These calculated values have been blurred a little, so none is exact

| Formula | Symmetry | Case | Functional | Remark | Result |
|---|---|---|---|---|---|
| monoclinic hafnia | P2₁/c, #14 | hafnium-site tungsten adjacent to oxygen-site carbon (W_{Hf}–C_{O}) | approximate hybrid DFT (HSE06) | the host may rearrange around C_O–W_Hf(+8); C_O–W_Hf(+8) may not be converged; C_O–W_Hf can rearrange into a lower defect; the host may rearrange around C_O(+6); C_O(+6) may not be converged | binding energy (C_{O}•••••• + W_{Hf}•• ⇌ (C_{O}-W_{Hf})••••••••, energy cost of separating the pair) -2.99 eV |
| 4H-silicon carbide | - | interstitial carbon adjacent to silicon-site aluminum (Cᵢ–Al_{Si}) | approximate hybrid DFT (HSE06) | - | binding energy (Al_{Si}′ + Cᵢ× ⇌ (Al_{Si}-Cᵢ)′, energy cost of separating the pair) 0.47 eV |
| α-quartz silica | P3₂21, #154 | interstitial lithium atom adjacent to oxygen-site carbon (Liᵢ–C_{O}) | approximate hybrid DFT (HSE06) | the host may rearrange around C_O–Li_i(+3); C_O–Li_i(+3) may not be converged | binding energy (C_{O}•• + Liᵢ• ⇌ (C_{O}-Liᵢ)•••, energy cost of separating the pair) -1.97 eV |
| diamond cubic silicon | Fd-3m, #227 | substitutional indium atom adjacent to a substitutional indium atom (In_{Si}–In_{Si}) | approximate hybrid DFT (HSE06) | - | ε(0/1-) − E_v 0.54 eV |